formula & space group & functional & predicted E_gap [eV] \\
\hline
In₂SnMoO₈ & Cmmm & ML-r²SCAN & 1.42 \\
AgNiCoO₄ & Pnma & ML-r²SCAN+U & 0.25 \\